Estimates for ideal, clean interfaces

When P63/mmc Zn(10-10) on I-42d AgInTe2(110) is calculated with ML-r²SCAN+rVV10 (remark: this method failed a lab check: work of separation), the ideal work of separation is 0.6 J m⁻². When rhenium(0001) in contact with yttrium orthoaluminate (100) (orthorhombic perovskite type) is calculated with ML-r²SCAN+rVV10 (remark: this method failed a lab check: a work of adhesion's change between two substrates), the ideal work of separation is 1.6 J m⁻². When a Pm-3n Nb3Pt(100)/P21/c Pd7Se2(10-1) stack is calculated with ML-r²SCAN+rVV10, the ideal work of separation is 4.2 J m⁻². When a C2/m Hf2Te(001)/Fm-3m platinum(110) stack is calculated with ML-r²SCAN+rVV10, the ideal work of separation is 3.3 J m⁻². When a Fm-3m terbium arsenide (100)/Fm-3m aluminum(111) stack is calculated with ML-r²SCAN+rVV10, the ideal work of separation is 1.2 J m⁻². When an Im-3m sodium(100)/P63/mcm Y5Ge3(10-10) stack is calculated with ML-r²SCAN+rVV10, the ideal work of separation is 0.8 J m⁻². We ran ML-r²SCAN+rVV10 on lithium(110) in contact with Si-terminated trivanadium silicide (111) (A15 type) (remark: this method has passed no lab check, and failed one on pairs that react) and found that its ideal work of separation is 2.1 J m⁻². When a Fm-3m thorium mononitride (100)/Pm-3m Ba3SnO(100) stack is calculated with ML-r²SCAN+rVV10, the ideal work of separation is 1.2 J m⁻². We ran ML-r²SCAN+rVV10 on a Fd-3m bismuth ruthenate (111)/Pbam Y4C5(010) stack and found that its ideal work of separation is 3.7 J m⁻². When a Pnma calcium hydride (001)/P-3m1 lanthanum oxide (0001) stack is calculated with ML-r²SCAN+rVV10, the ideal work of separation is 1 J m⁻². When a P63/mmc lutetium(0001)/Cmcm BaPd(111) stack is calculated with ML-r²SCAN+rVV10, the ideal work of separation is 2.1 J m⁻². We ran ML-r²SCAN+rVV10 on I4/mmm WSi2(110) on Fm-3m Pt(100) and found that its ideal work of separation is 5 J m⁻².